Machine-learning estimates, not calculations

We ran ML-HSE06 on Hf on Si's site next to Na on Si's site in alpha-quartz SiO2 (P3221) and found that its binding energy (positive if they attract) (Hf_Si(0) + Na_Si(-2) → Hf_Si–Na_Si(-2)) is 0.61 eV. We ran estimated r²SCAN on migration of the Mn interstitial in Ga2O3 (C2/m) (β-phase, neutral) and found that its migration barrier is 0.07 eV. When substitutional Sb on the C site adjacent to substitutional Re on the C site (Sb_C–Re_C) in zinc-blende SiC is calculated with ML-estimated HSE06, the binding energy (positive if they attract) (Fermi level at the valence band's top) is -1.14 eV. We ran surrogate HSE06 on a N vacancy defect adjacent to substitutional I on the N site (Vac_N–I_N) in beta-Si3N4 (remark: shallow levels aren't counted) and found that its transition level below conduction band (+1/0) is 2.11 eV. When a native Ga interstitial adjacent to substitutional F on the N site (Ga_i–F_N) in alpha-GaN is calculated with estimated HSE06 (remark: shallow levels aren't counted), the transition level above valence band (+5/+3) is 0.61 eV. When Y on In's site next to interstitial vanadium (V, which isn't a vacancy) in bixbyite In2O3 (Ia-3) is calculated with surrogate HSE06 (remark: shallow levels aren't counted), the transition level above valence band (+2/+1) is 2.35 eV. We ran ML-predicted HSE06 on interstitial Cr adjacent to substitutional Sr on the Hf site (Cr_i–Sr_Hf) in baddeleyite-type HfO2 (remark: shallow levels aren't counted) and found that its transition level below conduction band (+1/0) is 3 eV. We ran surrogate HSE06 on interstitial Ni adjacent to substitutional As on the Al site (Ni_i–As_Al) in sapphire (Al2O3) and found that its binding energy (positive if they attract) (As_Al(+2) + Ni_i(+1) → As_Al–Ni_i(+3)) is -0.82 eV. We ran estimated HSE06 on interstitial Fe adjacent to antisite B on the N sublattice (Fe_i–B_N) in h-BN and found that its binding energy (positive if they attract) (B_N(0) + Fe_i(+2) → B_N–Fe_i(+2)) is 2.51 eV. We ran surrogate HSE06 on interstitial N adjacent to substitutional C on the O site (N_i–C_O) in baddeleyite (ZrO2) (remark: shallow levels aren't counted) and found that its transition level above valence band (-3/-4) is 4.34 eV. We ran estimated HSE06 on interstitial C adjacent to substitutional P on the Al site (C_i–P_Al) in w-AlN (remark: shallow levels aren't counted) and found that its transition level below conduction band (0/-2) is 0.82 eV. When an O vacancy defect adjacent to substitutional K on the La site (Vac_O–K_La) in A-La2O3 is calculated with ML-estimated HSE06, the binding energy (positive if they attract) (K_La(0) + v_O(+2) → K_La–v_O(+2)) is 0.65 eV.